Surrogate-model predictions (not first-principles results):

HfSn on top of GaN (10-10) | ML-DFT-r2SCAN | specific interface energy γi: -0.18 J/m^2
a-SiO2/(Tb,C)Ox/a-HfO2 (Tb:C = 75:25 in the interlayer) | ML-DFT-r2SCAN (remark: a learned potential made the glass; this method failed a lab check; the HfO2 is largely crystalline) | ΔVt: -0.401 V
cubic In2MgPt2Sn6Ti (#225) | ML-r2SCAN+rVV10 | estimated band-gap energy: 0.00 eV
amorphous La33Mg31Ti22Hf14 oxide | ML-DFT-r2SCAN (remark: a learned potential made the glass) | total dielectric constant (electronic + ionic): 20.4
monolayer Bi2Te3 on NbSe2 | ML-r2SCAN+rVV10 | work of separation without relaxation: 0.28 J/m^2
SrZrO3/PbSnO3 heterojunction, (001) orientation, at the in-plane lattice constant of SrZr0.5Hf0.5O3 | an ML model of a dielectric-dependent hybrid + spin-orbit coupling (remark: this method failed a lab check) | valence-band offset (SrZrO3 minus PbSnO3): -1.02 eV
bilayer Ni2AsTe2 | ML-r2SCAN+rVV10 (remark: this method failed a lab check) | W_sep: 0.379 J/m^2
SnS (100) covered by cubic LaAlO3 (110) | ML-r2SCAN+rVV10 (remark: this method failed a lab check) | ideal work of separation: 0.48 J/m^2
orthorhombic AuBa4O6Rb (#63) | ML-DFT-r2SCAN | average electron effective mass: 1.72 m_0
ScAg4 (I4/m) | ML-DFT-r2SCAN | free-carrier plasma frequency: 4.35 eV
a-Si30.7Al3.8O62.2N3.3 | ML-r2SCAN+rVV10 (remark: a learned potential made the glass) | ΔE_form: -2.86 eV per atom
a-GeSiTe (atomic ratio Ge:Si:Te = 25:14:61) | ML-r2SCAN with HSE06's shift (remark: a learned potential made the glass; this method failed a lab check) | estimated Tauc gap energy ET: 0.67 eV
ZrGe2 on top of Ga2AsP (110) | ML-DFT-r2SCAN | specific interface energy γi: 0.60 J/m^2
a-Hf15.4Si13.7Nb3.6O67.3 | ML-r2SCAN+rVV10 (remark: a learned potential made the glass) | modulus of elasticity: 92 GPa
NiSi (001) covered by ZrSi2 (021), coincidence cell 4 | ML-r2SCAN+rVV10 (remark: this method failed a lab check) | ideal work of separation: 2.70 J/m^2
film of largely disordered Y3Ta on a-ZrO2, with 2 O/nm² at the interface | ML-DFT-r2SCAN (remark: a learned potential made the glass) | ideal work of separation with unrelaxed surfaces: 4.94 J/m^2
tetragonal sodium bismuth tetrafluoride (NaBiF4) (#123), (001)-oriented surface, from the bulk band edges | ML-DFT-HSE06 | ionization potential (IP): 7.01 eV
orthorhombic bismuth orthoniobate (BiNbO4) (#52) | ML-HSE06+D3 | estimated band-gap energy: 4.31 eV
rhombohedral BeH14Mg2Rb6Sr (#160) | ML-DFT-r2SCAN | effective mass (holes): 2.09 m_0
Cu (111) on matlockite-structured LaOBr (001) | ML-r2SCAN+rVV10 with HSE06 band edges | n-SBH: 1.54 eV
CdSeTe (Te fraction 0.1875)/GaSb heterojunction, (001) orientation, at the in-plane lattice constant of CdSe0.8125Te0.1875 | ML-HSE06 + spin-orbit coupling (remark: this method failed a lab check) | valence-band offset (CdSe0.8125Te0.1875 minus GaSb): -1.20 eV
Ni2(SO3)(SO4) (Cm) | ML-DFT-r2SCAN (remark: without LO-TO splitting) | highest optical phonon frequency at Γ: 1198 cm^-1
monoclinic GeSc3Si2 (#11) | ML-DFT-r2SCAN | ΔEf: -0.84 eV per atom
monoclinic lithium hexatitanate (Li2Ti6O13) (#12), Cl_O | ML-r2SCAN with HSE06 band edges (remark: further charges may be stable) | (+/0) donor level above the valence band: 3.93 eV
SiH3I (P21/c) | ML-r2SCAN and r2SCAN+rVV10 | electronic contribution to the dielectric constant: 3.10
YTaO4 (001) on a hexagonal MoTe2 (0001) substrate, coincidence cell 2 | ML-r2SCAN+rVV10 with HSE06 band edges | valence-band offset (YTaO4 minus MoTe2): -3.33 eV
P6222 TaGe2(10-10) on I-42d CuBS2(101) | ML-r2SCAN+rVV10 (remark: this method failed a lab check) | ideal work of separation: 1.86 J/m^2
AlGaP (Al fraction 0.75)/AlGaAs (Al fraction 0.8125) heterojunction, (001) orientation, at the in-plane lattice constant of AlP | ML-HSE06 + spin-orbit coupling (remark: this method failed a lab check) | valence-band offset (Al0.75Ga0.25P minus Al0.8125Ga0.1875As): -0.67 eV
InGaSb (In fraction 0.25)/In0.1875Al0.125Ga0.6875Sb heterojunction, (001) orientation, at the in-plane lattice constant of In0.5Ga0.5Sb | ML-HSE06 + spin-orbit coupling (remark: this method failed a lab check) | conduction-band offset (In0.1875Al0.125Ga0.6875Sb minus In0.25Ga0.75Sb): 0.15 eV
Pm-3m LaSn3(110) on I4/mmm Y2BiO2(103) | ML-r2SCAN+rVV10 (remark: this method failed a lab check) | ideal work of separation: 1.07 J/m^2
amorphous Si47Al37Ti16 oxide | ML-r2SCAN with HSE06's shift (remark: a learned potential made the glass; this method failed a lab check) | estimated Tauc gap energy ET: 4.48 eV
I41/amd Sn(110) on Pnma Ca3AsN(100) | ML-r2SCAN+rVV10 with HSE06 band edges (remark: this method failed a lab check) | n-SBH: 1.09 eV